The ML-estimated thermal conductivity of SrFPbBiSe3 at room temperature is 0.72 W/(m K).

Short answer: ML-estimated thermal conductivity of rhombohedral BaAl2GeSe6 (R3, no. 146) is 0.77 W/(m K).

The ML-estimated room-temperature thermal conductivity of CsY(WO4)2 (room temperature) is 2.7 W/(m K).

The room-temperature ML-estimated heat conductivity of KY(MoO4)2 is 2.37 W/m·K.

Sample: B3MoAs3O15. Known ML-estimated thermal conductivity: 23.0 W/(m K).